{"compound": "amorphous Ti59In32Al9 oxide", "method": "ML-r2SCAN+rVV10", "remark": "a learned potential made the glass", "material density [g/cm3]": 4.84}
{"compound": "junction between AlAs0.5625P0.4375 and Si0.03125Ge0.96875 on a (110) Ge substrate", "method": "ML-HSE06 with spin–orbit coupling", "remark": "this method failed a lab check", "valence band lineup (AlAs0.5625P0.4375 measured from Si0.03125Ge0.96875) [eV]": -1.40}
{"compound": "bilayer PbS", "method": "ML-r2SCAN+rVV10", "remark": "this method failed a lab check", "separation work [J/m2]": 0.388}
{"compound": "CaCr14CuO30Sr7", "space_group": "Pmmn, no. 59", "method": "ML-r2SCAN+U", "bulk elastic modulus [GPa]": 151}
{"compound": "Al4Si33C36", "space_group": "P1", "system": "(100) surface, from the bulk band edges", "method": "ML-hybrid DFT (HSE06)", "IP [eV]": 6.15}
{"compound": "Bi22.6Ti10.9Pb5.4O61.1 glass", "method": "ML-DFT (r2SCAN)", "remark": "a learned potential made the glass", "DC dielectric constant": 27.0}
{"compound": "Ti4O3N2", "space_group": "Pmmm", "system": "(001) surface", "method": "ML-DFT (r2SCAN)", "γ_surf [J/m2]": 1.07}
{"compound": "ErAu contact on GaP (001)", "method": "ML-DFT (r2SCAN)", "interface energy E_int [J/m2]": -0.27}
{"compound": "(1 0 1)-oriented AsO4Zn2 surface", "space_group": "I4_1/amd, no. 141", "method": "ML-DFT (r2SCAN)", "work function Φ [eV]": 4.61}
{"compound": "(1 1 0)-oriented Au5Zn2 surface", "space_group": "I4/mmm, no. 139", "method": "ML-DFT (LDA)", "work function Φ [eV]": 5.19}
{"compound": "tetragonal RbN3 (112)/BaS2 (001) (I4/mmm) heterointerface", "method": "ML-r2SCAN+rVV10 with HSE06 band edges", "valence band lineup (RbN3 measured from BaS2) [eV]": -0.90}
{"compound": "AlMoO6Rh2", "space_group": "C2/c, no. 15", "method": "ML-hybrid DFT (HSE06)", "estimated bandgap [eV]": 1.81}